Neither calculated nor measured, every value below is a machine-learned model's estimate of what the named method would find. Some random noise has been added.

The ML-predicted HSE06 pairwise binding energy for one Ti atom in an interstitial position paired with an extra H atom between lattice sites at nearest-neighbour distance in bixbyite Y2O3 (remark: all defects neutral) is about 2.25 eV.
The ML-predicted HSE06 pair binding energy for the 1NN complex of Sr at a site normally held by Hf with an interstitial W atom in polar orthorhombic HfO2 (remark: all defects neutral) is 5.13 eV.
Density functional theory with ML-predicted HSE06 puts the binding energy (energy released when two neutral defects form a neutral pair) for a single As atom replacing S directly beside substitutional Zn on the Mo site in monolayer MoS2 at 0.6 eV.
Density functional theory with ML-predicted r2SCAN puts the relaxed interfacial work of separation for Ru(0001)/TiO2(110) (rutile structure) with 0.33 ML of P between film and substrate (remark: not checked against measurements) at about 0.74 J/m2.
Method: ML-predicted HSE06; property: defect-defect binding energy; structure: germanium with the Co_i defect sitting right next to the Ru_Ge substitutional defect (remark: all defects neutral); value: about 0.9 eV.
For the pair binding energy (energy of the isolated neutral defects minus that of the neutral pair) of ZnO (P63mc) containing Ba occupying one Zn site and one Sb atom in place of a host O atom as nearest neighbours, ML-predicted HSE06 yields about -0.3 eV.
If ML-predicted HSE06 is used for an added O atom on top of the layer adjacent to P at a site normally held by Mo in monolayer MoTe2, the resulting pairing energy (isolated neutral defects minus neutral pair, positive if bound) is 1.5 eV.
For the S_i defect at the interface that Si(001) forms with amorphous Al2Hf2O7 (remark: an idealized interface; a learned potential made the glass), ML-predicted r2SCAN gives the segregation energy (final minus initial energy as the dopant leaves the semiconductor interior for the best interface site) as about -2.6 eV.
What does ML-predicted HSE06 give for the attachment energy (one extra neutral interstitial joining a neutral cluster, positive if bound) of the defect in Si (Fd-3m) made by adding the F_i defect to a monovacancy with one Se substituted in its first shell? 3.0 eV.
Applied to the Mo interstitial at the interface between amorphous Ti0.8Si0.2O2 and SiGe(001) (remark: an idealized interface; a learned potential made the glass), ML-predicted r2SCAN gives the energy of segregation (dopant at the optimal interface site minus dopant in the semiconductor) as -0.4 eV.
Method: ML-predicted r2SCAN; property: interfacial work of separation (both surfaces relaxed, impurity retained by the one that binds it more strongly); structure: the Cd(0001)/Al-ended 211 MAX-type Ti2AlN(0001) stack with 11.2 atoms of B per square nanometre between the layers (remark: not checked against measurements); value: 0.48 J/m2.
The ML-predicted r2SCAN prediction for the relaxed interfacial work of separation of an overlayer of Mo(110) on Ti-ended TiB2(0001) (aluminium diboride structure) with 12.6 atoms/nm² of H at the buried interface (remark: not checked against measurements) is 3.6 J/m².
The ML-predicted r2SCAN value of the best-site segregation energy for an interstitial Al atom at the junction of Zr5Si3 and Si(111) (remark: an idealized interface) is -2.6 eV.
Modelling interstitial Li at the buried interface of In-covered Si(110) (remark: an idealized interface) with ML-predicted r2SCAN, one finds that the segregation energy per dopant atom is -0.5 eV.
With exchange and correlation described by ML-predicted HSE06, the neutral-state binding energy for H on the As sublattice as a nearest neighbour of the Zr-on-B substitution in BAs is about 4.40 eV.
The relaxed separation work (lower of the values for leaving the impurity on the film or on the substrate) obtained with ML-predicted r2SCAN for zircon-type ScPO4(100) coated with Co(0001), with F at an areal density of 10.5 nm^-2 at the boundary (remark: not checked against measurements) is about 0.31 J/m².
Question: For B-ended AlB2(0001) (aluminium diboride structure) coated with Al(001), with H at a coverage of 0.82 ML at the boundary (remark: this method has passed no lab check, and failed one on pairs that react), what is the work of separation in ML-predicted r2SCAN+rVV10? Answer: 1.1 J/m².
If you need the pair binding strength (energy by which the neutral pair lies below its separate neutral constituents) for W at an interstitial site in the first coordination shell of Cl substituting for O in HfSiO4 (I41/amd), ML-predicted HSE06 gives -0.7 eV.
